| compound | space group | theory | remark | result |
|---|---|---|---|---|
| AlN/In0.25Al0.75Sb heterojunction grown on InAs(001) | - | ML-HSE06+SOC | this method failed a lab check | barrier height for electrons going from AlN to In0.25Al0.75Sb 0.08 eV |
| monoclinic SrPt4P6 | C2/m, monoclinic | ML-r2SCAN meta-GGA | - | formation enthalpy -0.90 eV atom⁻¹ |